Within ML-r2SCAN with HSE06 band edges, a Sn vacancy in Ag₂CdSnSe₂Cl₂ (#5) (in the growth that favours it most) (remark: further charges may be stable) is found to have a defect formation energy with EF halfway between the VBM and CBM of 0.76 eV.

Within ML-r2SCAN, CsRbAgSeCl (#36) is found to have a shear modulus of elasticity of 8.8 GPa.

Within ML-r2SCAN+U, Mn2CrCe3(PO4)6 (R3) is found to have an average electron effective mass of 48 m₀.

Within ML-r2SCAN+U, the (121) face of LaY₃Co₄O₁₂ (#6) is found to have an E_surf of 1.69 J m-2.

silicon aluminum oxynitride glass (Si₀.₇₉Al₀.₂₁O₀.₉₈₇N₀.₆₀₅) was studied in an ML model of a learned potential, where its ρ equals 2.68 g/cm³.

Within ML-r2SCAN and r2SCAN+rVV10, SrMg₂Te₃ (#62) is found to have an εs of 12.9.

Within ML-r2SCAN, the (102) face of dicesium carbonate (#62) is found to have an E_surf of 0.22 J m-2.

Within ML-r2SCAN+rVV10, Cs₂BaTlTe₂S (#1) is found to have an average LTC at 300 K excluding isotope scattering, from r2SCAN Boltzmann transport calculations of 0.34 W/mK.

Within ML-r2SCAN+D4, CoMn5S8 (F-43m) is found to have a compression modulus of 77 GPa.

ZrMoTc2 (Fm-3m) was studied in ML-r2SCAN, where its formation energy equals -0.22 eV/atom.

Within ML-r2SCAN, K3NaZr8Al24N36 (P63/mmc) is found to have a predicted band-gap energy of 1.50 eV.

Within ML-r2SCAN+rVV10 with HSE06 band edges, monolayer Bi2Te3 on TiSe2 (remark: this method failed a lab check) is found to have a barrier height ΦBn of 0.26 eV.

B in Ir at 400 K was studied in ML-r2SCAN, where its GB segregation free energy equals -1.69 eV.

a film of TaRu on diamond(111) was studied in ML-r2SCAN, where its interfacial energy per unit area (γ_int) equals 2.98 J m-2.

an amorphous SiO₂/HfO₂ stack with an oxide layer whose cations are 50% aluminum and 50% zirconium was studied in ML-r2SCAN (remark: a learned potential made the glass; this method failed a lab check; the HfO2 is largely crystalline), where its ΔVth equals 0.038 V.

Within ML-DD-RSH-CAM, Zr vacancy in AgZr7O16 (P1) (remark: further charges may be stable) is found to have a (+1/0) charge transition level above the VBM of 1.19 eV.

Within ML-r2SCAN, the (110) face of Fe₃CdN (#221) is found to have a WF of 4.18 eV.

Within ML-r2SCAN with HSE06 band edges, a film of ZrGe on β-Ga₂O₃(100) (remark: this method failed a lab check) is found to have a barrier height ΦBn of 0.16 eV.

amorphous Hf₀.₆Al₀.₄O₁.₁N₀.₄₇ on InAs was studied in ML-r2SCAN with hybrid band edges (remark: a learned potential made the glass; this method failed a lab check), where its conduction-band offset ΔEc (Hf₀.₆Al₀.₄O₁.₁N₀.₄₇ relative to InAs) equals 2.91 eV.

a-Ti64Sr11B25 (at.%) was studied in ML-r2SCAN (remark: a learned potential made the glass), where its ρ equals 4.06 g/cm³.

ZrTaN (#129) was studied in ML-r2SCAN, quasi-harmonic to first order, where its average linear CTE at 300 K (r2SCAN) equals 5.8 ×10⁻⁶ K⁻¹.

Within ML-DD-RSH-CAM, Mg on the Al site in defect chalcopyrite zinc aluminum telluride (remark: further charges may be stable) is found to have an acceptor ionization energy (0/-1) of 0.20 eV.

Ca₂SnO₄(010) [Pbam] with a MoC(10-10) [P-6m2] overlayer was studied in ML-r2SCAN+rVV10 with HSE06 band edges (remark: this method failed a lab check), where its barrier height ΦBn equals 1.01 eV.

Within ML-r2SCAN+rVV10, a RbHoS₂(10-14) [R-3m]/CdS(10-10) [P6₃mc] stack (remark: this method failed a lab check) is found to have a work of interfacial separation of 0.61 J m-2.